Estimated by a model fitted to DFT

crystal	theory	remark	ideal work of separation (W_sep) [J m-2]
P4/nmm PrOBr(001) on Fm-3m CaSe(100)	ML-r2SCAN+rVV10	-	0.5
Dy (10-10)/Mo3Ge (100) junction	ML-r2SCAN+rVV10	-	3.4
I4/mcm W5Si3(100) on P4/mbm Nb3Si2(100)	ML-r2SCAN+rVV10	-	3.6
Ti2GaC (0001)/CrB4 (001) junction	ML-r2SCAN+rVV10	-	4.8
Nb3B2 (110)/CuAl (11-2) junction	ML-r2SCAN+rVV10	-	4
LaMg3 (110)/InNbO4 (110) junction	ML-r2SCAN+rVV10	this method failed a lab check: work of separation	2.7
Au (100)/CsCuO (010) junction	ML-r2SCAN+rVV10	this method failed a lab check: work of separation	0.6
Pd (100)/CsICl2 (01-12) junction	ML-r2SCAN+rVV10	this method failed a lab check: work of separation	1